GaInYAg (P4mm, #99) by ML-DFT-r2SCAN → reflectance (633 nm) 63.4 %
K2TaN3 (C2/c), neutral K vacancy, K-rich by ML-DFT-r2SCAN → unrelaxed formation energy 3.52 eV